BaTiO3 (barium titanate) (space group P4mm, #99), Ti_Ba center; ML-DD-RSH-CAM (remark: further charges may be stable); transition level ε(+/0) measured from the VBM 3.85 eV
PbGe3Se4 (space group Pm), Sb on Ge's site; ML-HSE (remark: further charges may be stable); transition level ε(+/0) measured from the VBM 1.09 eV
Sn2BeMgAs4 (space group I-4, #82), V_Mg center; ML-r2SCAN+rVV10 with HSE06 band edges (remark: further charges may be stable); transition level ε(+/0) measured from the VBM 0.35 eV
ScP5O14 (space group Pnma, #62), V_O center; ML-HSE (remark: further charges may be stable); transition level ε(+/0) measured from the VBM 2.14 eV